Machine-learning estimates, not calculations

fcc Ag(100) deposited on trigonal Ta2C(10-10) was studied in estimated r²SCAN+rVV10, where its separation work equals 3.2 J m⁻².
Within estimated r²SCAN+rVV10, orthorhombic Te2SO7(010) deposited on tetragonal CdZnTe2(001) [zincblende (100)] is found to have a separation work of 0.19 J m⁻².
Within estimated r²SCAN+rVV10, tetragonal Ti5Te4(100) deposited on hexagonal HfB2(11-20) is found to have a separation work of 1.19 J m⁻².
Within estimated r²SCAN+rVV10, R-3m Bi2Te2Se(0001) on Pnnm Bi2O2S(011) is found to have a separation work of 0.3 J m⁻².
Within estimated r²SCAN+rVV10, I4/mmm Sr4As2O(001) on P21/m TiS3(001) is found to have a separation work of 0.68 J m⁻².
Within estimated r²SCAN+rVV10, orthorhombic BaMgF4(010) deposited on orthorhombic Sr2SnS4(010) is found to have a separation work of 0.65 J m⁻².
Within estimated r²SCAN+rVV10, Pbcn W2C(010) on Fd-3m LaMg2(111) is found to have a separation work of 3.61 J m⁻².
fcc Rh(110) deposited on perovskite KMgH3(110) was studied in estimated r²SCAN+rVV10 (remark: this method failed a lab check: work of separation), where its separation work equals 2.57 J m⁻².
fcc Th(111) deposited on orthorhombic PtSi(100) was studied in estimated r²SCAN+rVV10, where its separation work equals 3.68 J m⁻².
Within estimated r²SCAN+rVV10, I4/m Ti5Te4(100) on P4/mbm Hf3Si2(110) is found to have a separation work of 2.7 J m⁻².
Within estimated r²SCAN+rVV10, rhombohedral MoS2(0001) deposited on cubic SnF3(111) is found to have a separation work of 0.16 J m⁻².
cubic LuMg(100) deposited on orthorhombic GeF2(100) was studied in estimated r²SCAN+rVV10 (remark: this method failed a lab check: work of separation), where its separation work equals 3.81 J m⁻².
fcc Co(110) deposited on rhombohedral PtTe(0001) was studied in estimated r²SCAN+rVV10, where its separation work equals 2.09 J m⁻².
Within estimated r²SCAN+rVV10, hexagonal WC(10-10) deposited on monoclinic MoO2(010) is found to have a separation work of 1.4 J m⁻².
Within estimated r²SCAN+rVV10, trigonal CaCd2As2(0001) deposited on cubic GeTe(111) is found to have a separation work of 0.65 J m⁻².
Within estimated r²SCAN+rVV10, hexagonal WB2(0001) deposited on rhombohedral Ca2AsI(0001) (remark: this method failed a lab check: work of separation) is found to have a separation work of 0.7 J m⁻².